Estimates for ideal, clean interfaces

Q: What does surrogate r2SCAN+rVV10 give for a TiIr3(110)/tetragonal BaTiO3(100) stack (remark: this method failed a lab check: work of separation)?
A: The work of separation is 2.25 J/m^2.

Q: What does surrogate r2SCAN+rVV10 give for a LaPt2(110)/NiF2(100) stack (remark: this method failed a lab check: work of separation)?
A: The work of separation is 1.33 J/m^2.

Task: estimate the surrogate r2SCAN+rVV10 result for Pd(001) on B-type pentoxide-structured Nb2O5(110) (remark: this method failed a lab check: a work of adhesion's change between two substrates).
Answer: work of separation 1.17 J/m^2

Q: What does surrogate r2SCAN+rVV10 give for P42/mnm IrO2(110) on Im-3m V(110)?
A: The work of separation is 5.64 J/m^2.

Q: What does surrogate r2SCAN+rVV10 give for a NdTe(100)/Pa(101) stack?
A: The work of separation is 1.85 J/m^2.

Task: estimate the surrogate r2SCAN+rVV10 result for an Au(111)/YGe3(010) stack.
Answer: work of separation 2.67 J/m^2

Q: What does surrogate r2SCAN+rVV10 give for Fm-3m Ag(110) on I4/mcm Co2B(110)?
A: The work of separation is 2.78 J/m^2.

Task: estimate the surrogate r2SCAN+rVV10 result for a CuAu(110)/Al(110) stack.
Answer: work of separation 2.65 J/m^2

Task: estimate the surrogate r2SCAN+rVV10 result for a Ta(110)/Nb3Si2(100) stack.
Answer: work of separation 4.17 J/m^2

Task: estimate the surrogate r2SCAN+rVV10 result for Zr(0001) on scheelite-structured HfGeO4(112) (remark: this method failed a lab check: a work of adhesion's change between two substrates).
Answer: work of separation 3.46 J/m^2

Task: estimate the surrogate r2SCAN+rVV10 result for a Cr5B3(001)/RbF(100) stack (remark: this method failed a lab check: work of separation).
Answer: work of separation 0.43 J/m^2

Q: What does surrogate r2SCAN+rVV10 give for a KSmS2(10-14)/AlAs(110) stack?
A: The work of separation is 0.67 J/m^2.